Machine-learning estimates for real and hypothetical materials.

[ML-HSE06 + SOC] In0.125Al0.875As0.0625P0.9375/GaAs, coherently strained to (001)-oriented AlAs0.5P0.5 (remark: this method failed a lab check): conduction band offset of GaAs with respect to In0.125Al0.875As0.0625P0.9375 = 0.3 eV